However they are worded, all statements below give machine-learned estimates of the named method's results, not calculations or measurements. Some random noise has been added.

Note that the ML-predicted r2SCAN meta-GGA segregation energy for an interface between ZrGe2 (C49) and Ge(110) containing the W_i defect (remark: an idealized interface) is -2.5 eV.
The predicted pairing energy for neutral defects (energy released on pairing) for a defect pair of an indium atom occupying a titanium lattice site and a zirconium atom occupying a titanium lattice site in rutile titanium dioxide (P42/mnm, no. 136), using ML-predicted HSE06 hybrid DFT, is 0.7 eV.
Our ML-predicted HSE06 hybrid DFT estimate of the binding energy (positive if they attract) (between neutral defects) for Cu on B's site next to Pd on B's site in BN (F-43m) is 0.50 eV.
When Se<sub>N</sub>-O<sub>N</sub> in 2H-AlN is treated with ML-predicted HSE06 hybrid DFT, the binding energy of the complex for neutral defects (energy released on pairing) is about 1.39 eV.
Entry for Al at an interstitial site added to a complex of one vacancy and one Al on adjoining lattice sites in diamond-cubic Ge (Fd-3m): ML-predicted HSE06 hybrid DFT attachment energy (one extra neutral interstitial joining a neutral cluster, positive if bound) = 4.27 eV.
Estimated E_bind for neutral defects (energy cost of separating the pair) for Cd on Mg's site next to Te on O's site in MgO (Fm-3m) (ML-predicted HSE06 hybrid DFT): 0.76 eV.
We report the ML-predicted HSE06 hybrid DFT binding energy (positive if they attract) (between neutral defects) for a pair made of substitutional rhenium on the germanium site and the nickel interstitial in zincblende Si0.5Ge0.5 (atomically ordered alloy) as 1.70 eV.
